These calculated values have been blurred a little, so none is exact.

Our approximate DFT (r2SCAN) estimate of the (5+/3+) level relative to the valence band maximum for In-site Zn paired with O-site C in bixbyite indium oxide (Ia-3, no. 206) (remark: C_O–Zn_In(+5) may not be converged) is about 0.88 eV.
[approximate hybrid DFT (HSE06)] The (0/1-) level's depth below the conduction band minimum for Y-site Ca paired with Y-site Al in cubic yttrium oxide (Ia-3, no. 206) is 4.5 eV.
The valence band offset Ev(first layer) − Ev(second layer) that approximate HSE06 + SOC assigns to Si1−xSnx (x = 0.03125)/Si1−xGex (x = 0.21875) (substrate: Si0.75Ge0.25(001)) is -0.13 eV.
Here the conduction band offset Ec(Al0.25Ga0.75N) − Ec(GaN) for the junction between the Al0.25Ga0.75N layer and the underlying (0001)-oriented GaN is given by approximate DFT (r2SCAN) as 0.3 eV.
The value we adopt for the approximate DFT (r2SCAN) metastable (0/1-) level relative to the valence band maximum of Ca on Zr's site next to Nb on Zr's site in monoclinic ZrO2 (P21/c) is about -0.15 eV.
The approximate DFT (r2SCAN) value of the (0/1-) level relative to the valence band maximum for the Ga vacancy paired with Ga-site Si in GaN (gallium nitride) is 1.7 eV.
If approximate DFT (r2SCAN) is used for Ga-site Ge paired with Ga-site Be in β-gallium oxide, the resulting lowest energy found relative to the nearest-neighbour configuration for defects 4.34 Å apart in charge state 0 is about 0.2 eV.
System: the P vacancy paired with P-site O in InP (indium phosphide) (remark: the host may rearrange around O_P–v_P(+2)); functional: approximate hybrid DFT (HSE06); metastable (2+/1+) level's depth below the conduction band minimum: 0.5 eV.
This section concerns As-doped a-Ti0.50Si0.50/Si contact sample 14 (dopant on Si site 3, layer 1, coordination: 4 Ti + 2 Si), whose segregation energy with respect to a bulk site in approximate r2SCAN (VASP, unrelaxed) is -1.01 eV.
Property: conduction band offset Ec(second layer) − Ec(first layer); system: InxGa1−xSb (x = 0.6875)/InxGa1−xSb (x = 0.9375) (substrate: In0.9375Ga0.0625Sb(001)) (remark: a layer has next to no gap); approximate HSE06 + SOC value: about 0.10 eV.
The approximate DFT (r2SCAN) result for the three-dimensional migration energy of K hopping between interstitial positions in ZnSe (zinc selenide) (q=+1) is about 1.1 eV.
The approximate hybrid DFT (HSE06) number for the binding energy Eb (positive if bound) for neutral pair from neutral constituents of Ga-site Zr paired with O-site N in β-gallium oxide (C2/m, no. 12) is 1.8 eV.
If approximate hybrid DFT (HSE06) is used for migration of the Cl(O)–V(O) pair in monoclinic zirconia (q=+3), the resulting energy at the top of the highest solute-atom jump is about 1.3 eV.
